Estimates, from a fitted model

The ML-estimated Debye temperature of Lu2As5Ru3 is 335 kelvin at ambient temperature.
Zr1.88Ti1.12 has an ML-estimated Debye temperature of approximately 224 K.
The ML-estimated Debye temperature θ_D characteristic of GeH3CO5 is 423 K.
Using K2O3? Its ML-estimated Debye temperature is 292 K.
props['Br2Au']['ML-estimated Debye temperature θ_D'] = '100.0 kelvin'
Input parameters for Ba0.92Ni4Sb9.8Sn2.2: ML-estimated Debye temperature θ_D = 260 K
The ML-estimated characteristic Debye temperature of PtSeO is 250 K (room temperature).
It is well established that the ML-estimated Debye temperature of ZrP2Ge6 is 376 K.